Predictions of a model fitted to DFT for known or invented materials (not calculations)

With ML-r²SCAN, we obtain for Ti3Sn3PdAu (P63/mmc, hexagonal) a free-carrier plasma frequency of 2.34 eV.
Calculations on Sc4Rh2PdIn (R-3m, rhombohedral) with ML-r²SCAN yield a free-carrier plasma frequency of 4.51 eV.
Calculations on ErCa6Sn5 (R-3m, rhombohedral) with ML-r²SCAN yield a free-carrier plasma frequency of 2.47 eV.
With ML-r2SCAN+rVV10, we obtain for FeNb3Se8S2 (Pm) a free-carrier plasma frequency of 1.59 eV.
Calculations on Ba2AlGe3 (Pmm2, orthorhombic) with ML-r²SCAN yield a free-carrier plasma frequency of 3.68 eV.
With ML-r²SCAN, we obtain for Au3PdGe4 (Pm, monoclinic) a free-carrier plasma frequency of 5.14 eV.
Calculations on Gd4IrCd (F-43m) with ML-r²SCAN yield a free-carrier plasma frequency of 1.61 eV.
With ML-r²SCAN, we obtain for Sr2Pt3Ge (R-3m, rhombohedral) a free-carrier plasma frequency of 4.90 eV.
With ML-r²SCAN, we obtain for Au5Zn2Cu5 (C2/m) a free-carrier plasma frequency of 7.47 eV.
With ML-r²SCAN, we obtain for LaBaAu2 (P4/mmm) a free-carrier plasma frequency of 4.80 eV.
Calculations on Ca2NiRhGe2 (P-4m2, tetragonal) with ML-r²SCAN yield a free-carrier plasma frequency of 3.59 eV.
With ML-r²SCAN, we obtain for VFeRh2 (P4/mmm, tetragonal) a free-carrier plasma frequency of 5.03 eV.
Calculations on Ac3Zn2Sc (P-3m1, trigonal) with ML-r²SCAN yield a free-carrier plasma frequency of 3.00 eV.
With ML-r²SCAN, we obtain for Mg4Cu32Sn3Ge9 (R3m, rhombohedral) a free-carrier plasma frequency of 3.75 eV.
Calculations on La2CuAl3 (Fmmm, orthorhombic) with ML-r²SCAN yield a free-carrier plasma frequency of 2.89 eV.
With ML-r²SCAN, we obtain for YAl5S8 (F-43m, cubic) a free-carrier plasma frequency of 2.47 eV.